cubic VH<sub>2</sub>(111)/cubic LaSe(100) junction by ML-r2SCAN+rVV10 (remark: this method failed a lab check) → work of separation 1.3 J/m²
In<sub>0.3125</sub>Al<sub>0.6875</sub>As<sub>0.875</sub>Sb<sub>0.125</sub>/AlAs heterojunction, strained to InP (001) by ML-HSE06 with spin–orbit coupling (remark: this method failed a lab check) → hole barrier from the first layer into the second 0.2 eV
amorphous 37.3Al<sub>2</sub>O<sub>3</sub>-32.7B<sub>2</sub>O<sub>3</sub>-11.8Na<sub>2</sub>O-18.2CaO (mol%) by ML-r2SCAN with HSE06's shift (remark: a learned potential made the glass; this method failed a lab check) → predicted Tauc gap 6.3 eV
CaFe2O4-type strontium scandate, neutral V<sub>O</sub> center, μ_O at the O-rich limit by ML-r2SCAN → formation energy 7.1 eV